Estimated by a model fitted to DFT

A vacancy–Lu defect pair (V_Hf–Lu_Hf) in baddeleyite-type hafnium oxide was studied in ML-predicted HSE06, where its E_bind (positive if bound) for (Lu_Hf–V_Hf)⁰ formed from Lu_Hf⁻ + V_Hf⁺ equals 0.6 eV.